{"compound": "PbClF(001) [P4/nmm]/BiGaO3(100) [Pcca] interface", "method": "ML-r2SCAN+rVV10 with HSE06 band edges", "valence offset (film less substrate) [eV]": -0.57}
{"compound": "defect chalcopyrite zinc indium telluride", "system": "(100) slab", "method": "ML-r2SCAN+rVV10", "ionization potential [eV]": 5.51}
{"compound": "SrZnTh8(PO4)12", "space_group": "C2, #5", "method": "ML-r2SCAN", "mean electron mass [electron masses]": 27.1}
{"compound": "LuGaAs2", "space_group": "P3m1, #156", "method": "ML-r2SCAN+rVV10", "predicted band gap [eV]": 0.00}
{"compound": "Ca2MgAg", "space_group": "Fm-3m, #225", "method": "ML-r2SCAN", "shear modulus [GPa]": 14.4}
{"compound": "junction between GaSb and In0.8125Al0.1875As0.5625Sb0.4375, strained to InAs (110)", "method": "ML-HSE06+SOC", "remark": "this method failed a lab check", "hole barrier from the first layer into the second [eV]": 0.28}
{"compound": "Ba2DyBiO6", "space_group": "C2/m, #12", "method": "ML-r2SCAN", "mean lattice thermal conductivity with one isotope of each element at 300 K by the Boltzmann equation in r2SCAN [W/(m K)]": 1.75}
{"compound": "BN(100) [F-43m]/LaYO3(100) [Pnma] interface", "method": "ML-r2SCAN+rVV10 with HSE06 band edges", "valence offset (film less substrate) [eV]": 1.86}